# Neural-network predictions

ML-HSE gives the (11-20) surface of CuGdO2 [P63/mmc] (from the bulk band edges) a VBM depth below vacuum of 4.76 eV.
ML-HSE predicts that a (010)-oriented surface of Ca6As3P [P21/c] (from the bulk band edges) has a VBM depth below vacuum of 3.61 eV.
ML-HSE predicts that the (101) surface of GaAsSe [Pnma] (from the bulk band edges) has a VBM depth below vacuum of 5.44 eV.
ML-HSE gives the (010) surface of BiSnF5 [Pbca] (from the bulk band edges) a VBM depth below vacuum of 6.57 eV.